A fitted model's guesses for possibly hypothetical materials

CuBi₄H₂₄Pd [No. 2] was studied in ML-r2SCAN+rVV10 (remark: without LO-TO splitting), where its highest Γ-point phonon frequency equals 3271 cm-1.
Ag2GaAlSe4 [I-4] was studied in ML-r2SCAN+rVV10 (remark: without LO-TO splitting), where its highest Γ-point phonon frequency equals 356 cm-1.